Machine-learning estimates, not calculations

{"compound": "Pm-3m YPt3(110) on Fm-3m YPo(100)", "method": "estimated r2SCAN+rVV10", "work of separation [J m-2]": 2.89}